Estimates, from a fitted model

For each compound: ML-estimated band gap [electron-volts]; ML-estimated hardness [GPa]; ML-estimated Debye temperature [K]; ML-estimated polycrystalline bulk modulus [GPa]
HfO1.39Se0.61 | 3.1 8.2 361 160
Eu1.95Nd0.05SiO4 (P21/c) | 2.5 6.8 377 96
Ge2InKSe6 | 2.2 2.11 177 22.0
CsCuHfS3 | 1.6 2.50 221 41.6
Cl3GaN4S4 | 3.3 1.00 179 10.0
Lu3Se7Ta | 0.8 2.93 211 58
I2O6Pb (P21) | 3.7 2.09 198 34.8
BiLaS3 | 1.0 1.62 241 60
Ca1.94Ba0.06ZnN2 | 1.7 5.7 437 83
BaIn1.92Al0.08As2 | 0.43 2.79 214 45.1
Dy2MnO4 | 3.5 7.0 393 146
Sr0.7Ca0.3MoO4 (I41/a) | 4.4 3.77 366 72
Al2CdGeSe6 | 2.5 3.41 230 40.0
Na2OsO3.7S0.3 | 1.0 4.16 325 53
Co0.99Zn0.01Br3 | 1.8 1.31 146 14.6
Al0.45Cd0.55Sb0.37Te0.63 | 1.8 2.11 197 47.2
BaBi2Cl2O3 | 3.0 1.53 212 46.4
K2SrSe2O8 | 5.0 1.70 309 39.3
AgPS2 | 2.5 1.29 203 30.7
La4Ge3S5.9Hf0.1O6 | 3.5 4.44 314 75
Al4BaMgTe8 | 2.3 2.01 187 26.3
La2ZrTe5 | 0.37 2.17 212 55
GaSb0.96Bi0.04 | 0.57 4.13 264 56
CsAg2SeS6 | 2.3 1.18 172 19.8